Rough figures, taken from calculations and perturbed at random

monoclinic HfO2 in P21/c, Mg on Hf's site next to W on Hf's site
functional: approximate HSE06
E(-2/-3) − E_VBM: 5.6 eV